# Properties predicted by machine learning (not simulated directly)

CaGd2O4 [P21/m], migration of the O vacancy, ion charge: -2, path: the easiest; ML-HSE06 on a learned potential's paths; migration energy 0.56 eV
CdAl2O(BO3)2 [R-3c], migration of the Cd vacancy, ion charge: 2, path: the easiest; ML-HSE06 on a learned potential's paths; migration energy 2.26 eV
La3BC3 [Cmcm], migration of the La vacancy, path: the easiest; ML-r2SCAN on a learned potential's paths; migration energy 1.21 eV
Sr3RuO5 [Pnnm], O_{i} diffusion, path: the easiest; ML-r2SCAN on a learned potential's paths; migration energy 0.98 eV
ordered Hg0.25Cd0.75Te [P-43m], Cd_{i} diffusion, ion charge: 2, path: the easiest; ML-r2SCAN+rVV10 on a learned potential's paths; migration energy 0.58 eV
LuPt4Zn2 [P42/mnm], Pt migration by the vacancy mechanism, path: the easiest; ML-r2SCAN on a learned potential's paths; migration energy 1.34 eV
BaY3Ag3S13 [P-1], migration of the S vacancy, ion charge: -2, path: the easiest; ML-r2SCAN+rVV10 on a learned potential's paths; migration energy 0.94 eV
LaGa3N4 [Cm], migration of the La vacancy, ion charge: 3, path: the easiest; ML-HSE06 on a learned potential's paths; migration energy 1.05 eV